Machine-learning estimates, not calculations

hexagonal Nb$_2$AlC(0001) deposited on cubic LaRu$_2$(111)
functional: ML-estimated r2SCAN+rVV10
ideal work of separation (W$_{sep}$): 3.17 J m⁻²

Cmc21 BaMgF4(010) on P63/mmc LaSeF(10-12)
functional: ML-estimated r2SCAN+rVV10
ideal work of separation (W$_{sep}$): 1.1 J m⁻²

orthorhombic Bi$_2$O$_2$S(110) deposited on orthorhombic Cu$_2$CdGeS$_4$(010)
functional: ML-estimated r2SCAN+rVV10
ideal work of separation (W$_{sep}$): 0.47 J m⁻²

hexagonal Ru(0001) deposited on cubic BaNbO$_3$(110)
functional: ML-estimated r2SCAN+rVV10
ideal work of separation (W$_{sep}$): 1.93 J m⁻²